Estimates for ideal, clean interfaces

Formula & Functional & Remark & Work of separation [J/m²] \\
\hline
Pm-3m Sr3SnO(110) on I-42m V3S(101) & estimated r²SCAN+rVV10 & - & 1.34 \\
cubic NiMnSb (110) deposited on orthorhombic GeSe (100) & estimated r²SCAN+rVV10 & this method failed a lab check: work of separation & 0.91 \\
TiN (001)/GaPO$_{4}$ (01$\bar{1}$2) & estimated r²SCAN+rVV10 & this method failed a lab check: a work of adhesion's change between two substrates & 0.81 \\
AlB2-type YSi$_{2}$ (10$\bar{1}$0) deposited on orthorhombic Cr$_{3}$C$_{2}$ (100) & estimated r²SCAN+rVV10 & - & 3.82 \\